Task: estimate the ML-r2SCAN result for La₂PdGa₂ (No. 69).
Answer: CIELAB lightness L* 78.3

Task: estimate the ML-r2SCAN result for Sc₂Rh₅BeLi₂ (No. 187).
Answer: CIELAB lightness L* 79.3

Task: estimate the ML-r2SCAN+rVV10 result for Ba3Be2Bi2Sb2 (C2/m).
Answer: CIELAB lightness L* 69.2

Task: estimate the ML-r2SCAN result for Ta₂CoGeRu₂PtAu (No. 216).
Answer: CIELAB lightness L* 76.3

Q: What does ML-r2SCAN give for Sc₂Zn₂Cu₆Pd₅ (No. 187)?
A: The CIELAB lightness L* is 80.1.

Q: What does ML-r2SCAN give for Pd5Se2S5 (C2/m)?
A: The CIELAB lightness L* is 78.2.

Task: estimate the ML-r2SCAN result for LaRu₂Ga₃ (No. 63).
Answer: CIELAB lightness L* 76.9

Task: estimate the ML-r2SCAN result for AgIn₆Sn (No. 2).
Answer: CIELAB lightness L* 93.6

Q: What does ML-r2SCAN give for Ti₈RuAu₃ (No. 123)?
A: The CIELAB lightness L* is 82.3.

Task: estimate the ML-r2SCAN result for FeZn5Ca4 (P4/mmm).
Answer: CIELAB lightness L* 80.2

Q: What does ML-r2SCAN give for UInSiPt₂ (No. 191)?
A: The CIELAB lightness L* is 76.0.

Q: What does ML-r2SCAN give for Co8Zn2Rh (P-4)?
A: The CIELAB lightness L* is 83.6.

Task: estimate the ML-r2SCAN result for Ir₂CuB (No. 63).
Answer: CIELAB lightness L* 77.9

Task: estimate the ML-r2SCAN result for Mg₂Hf₆CN₇ (No. 225).
Answer: CIELAB lightness L* 58.5

Q: What does ML-r2SCAN give for Fe₈Te₄Ir₂Pd₃ (No. 3)?
A: The CIELAB lightness L* is 76.8.

Task: estimate the ML-r2SCAN result for La₆Mn₄Sn₆Pd₅ (No. 24).
Answer: CIELAB lightness L* 75.2